Inset: CoNa2SeO5 (C2/c, monoclinic); ML-estimated incompressibility = 80 GPa.

Inset: NbVInC; ML-estimated incompressibility = 170 GPa.

Inset: ordered Al0.5In1.5O3; ML-estimated incompressibility = 200 GPa.

Inset: CaEr2O4; ML-estimated incompressibility = 120 GPa.

Inset: NdLiS; ML-estimated incompressibility = 78 GPa.

Inset: LiSc0.995V0.005SiO4; ML-estimated incompressibility = 100 GPa.

Inset: Li2ScSb; ML-estimated incompressibility = 34 GPa.

Inset: Nb2Al2C; ML-estimated incompressibility = 240 GPa.